Values estimated by a neural network (not calculations).

Task: estimate the ML-GW (G₀W₀@r2SCAN) result for FLuO$_{3}$Th (space group R-3m).
Answer: predicted band gap 6.68 eV

Task: estimate the ML-HSE06 result for N$_{2}$Ta$_{3}$ (space group R-3c).
Answer: predicted band gap 0.00 eV